Estimated by a model fitted to DFT

Formula; Method; Remark; Work of separation [J/m²]
P2₁/c Pb₂O₃(101̄)/P6₃/mmc InGaO₃(0001) junction; surrogate r²SCAN+rVV10; -; 1.21
Aea2 Si₂CN₄(100)/Fm3̄m BaSe(100) junction; surrogate r²SCAN+rVV10; -; 0.83
C2/m Ni₃Sn₄(201̄)/F4̄3m GaAs(111)B junction; surrogate r²SCAN+rVV10; this method failed a lab check: work of separation; 1.62
Cmcm Sr₂Ta₂O₇(010)/Fd3̄m ZnAl₂O₄(100) junction; surrogate r²SCAN+rVV10; -; 1.29
Fd3̄m YIr₂(100)/Pm3̄m ScRh₃(100) junction; surrogate r²SCAN+rVV10; -; 4.51
P21/m TaSe3(10-2) on P21/m TaS3(10-2); surrogate r²SCAN+rVV10; -; 0.37
Pm-3m YB6(111) on Pm-3m TbZn(110); surrogate r²SCAN+rVV10; -; 2.19
Fm3̄m LaSb(100)/P2₁/c TaON(100) junction; surrogate r²SCAN+rVV10; this method failed a lab check: work of separation; 1.03
P6₃/mmc Re(0001)/F4̄3m BeTe(100) junction; surrogate r²SCAN+rVV10; this method failed a lab check: work of separation; 1.89
Fm3̄m HfN(100)/P4₃2₁2 Y₂Ge₂O₇(001) junction; surrogate r²SCAN+rVV10; this method failed a lab check: work of separation; 1.98
Fm3̄m HfN(100)/Pm3̄m ScAl₃(100) junction; surrogate r²SCAN+rVV10; -; 1.95
Im3̄m Nb(100)/I4/mmm NbGa₃(101) junction; surrogate r²SCAN+rVV10; -; 3.94
Pm3̄n Nb₃Pt(110)/Fm3̄m GeTe(110) junction; surrogate r²SCAN+rVV10; this method failed a lab check: work of separation; 3.01
Tl(0001)–wurtzite-type GaN(112̄0) interface; surrogate r²SCAN+rVV10; this method failed its lab check; 0.81
Fm-3m Pd(100) on R-3m Ca2PI(10-14); surrogate r²SCAN+rVV10; this method failed a lab check: work of separation; 1.99
Pm-3m Sc3InN(110) on Fm-3m KCl(110); surrogate r²SCAN+rVV10; this method failed a lab check: work of separation; 0.91
P2₁/m Ta₂Se₃(101̄)/I4₁md NbAs(001) junction; surrogate r²SCAN+rVV10; -; 2.48
Ca(001)–rutile-type RuO₂(110) interface; surrogate r²SCAN+rVV10; this method has passed no lab check, and failed one on pairs that react; 3.65
Fm3̄m HfC(100)/C2/m BiS₂(110) junction; surrogate r²SCAN+rVV10; this method failed a lab check: work of separation; 0.91
P3₁21 IrGe₄(0001)/Pm3̄m Sc₃InN(111) junction; surrogate r²SCAN+rVV10; -; 3.36
Fm3̄m NbC(100)/I23 Bi₁₂SiO₂₀(100) junction; surrogate r²SCAN+rVV10; this method failed a lab check: work of separation; 1.39
P-3m1 Nd2O2Se(01-11) on I-42d CuGaS2(101); surrogate r²SCAN+rVV10; -; 0.66
Amm2 KNbO3(010) on Cmc21 ZrGeTe4(010); surrogate r²SCAN+rVV10; -; 0.37
I4₁/amd ScPO₄(100)/Imma Ca₃GeO(110) junction; surrogate r²SCAN+rVV10; -; 1.47
I4₁md NbP(103)/Fm3̄m NaCl(100) junction; surrogate r²SCAN+rVV10; this method failed a lab check: work of separation; 0.32
P6₃/mmc Ti(0001)/Cmcm Ca₃VN₃(001) junction; surrogate r²SCAN+rVV10; this method failed a lab check: work of separation; 2.6
NiAl(110) on V2C(110) (ζ-Fe2N structure); surrogate r²SCAN+rVV10; this method has passed no lab check, and failed one on pairs that react; 3.59
Pm3̄m LiTl(110)/I4/mcm Fe₂B(101) junction; surrogate r²SCAN+rVV10; -; 2.06
Pm3̄m Sc₃InN(111)/P3̄m1 Ta₂C(011̄1) junction; surrogate r²SCAN+rVV10; -; 3.61
P4/mbm Nb₃B₂(110)/R32 Ni₃S₂(213̄1) junction; surrogate r²SCAN+rVV10; -; 3.74
Pnnm CrB₄(001)/P2₁/m ZrSe₃(001) junction; surrogate r²SCAN+rVV10; this method failed a lab check: work of separation; 1.04
Pm3̄m TbHg(100)/Pm3̄m VTc(111) junction; surrogate r²SCAN+rVV10; -; 3.7